Values estimated by a neural network (not simulated directly).

ML-r2SCAN gives the BaAg2S2 (0001) surface (No. 164) (from the bulk band edges) an ionization energy of 5.13 eV.
an ML model of the study of a defect (r²SCAN+rVV10, against HSE06's band edges) gives the As interstitial (As_i) in magnesium scandium sulfide (No. 227) (remark: further charges may be stable) a defect's formation energy in mid-gap, under the growth that favours it of 2.54 eV.
ML-r²SCAN+rVV10 gives C6H10SbNaO9S (No. 2) a hole mass of 6.9 m_e.
ML-r2SCAN predicts that a neutral Fe-site vacancy (VFe) in MnFe3IrAl3 (No. 166) (Fe-rich) has a defect formation energy of 0.50 eV.
ML-r2SCAN gives La4O (No. 221) a mean linear thermal expansion at 300 K of 11.1 ppm/K.
ML-r2SCAN predicts that Ba in Ta at 400 K has a free energy of segregation to grain boundaries of -1.71 eV.
ML-r2SCAN predicts that a neutral S vacancy in SrZnOS (Pbca) (S-rich) has a defect formation energy of 4.15 eV.
ML-r²SCAN+rVV10 with HSE06 band edges predicts that a Tl self-interstitial (Tl_i) in dithallium trisulfide (No. 36) (in the growth that favours it most) (remark: further charges may be stable) has a formation energy with Fermi level in mid gap of 0.74 eV.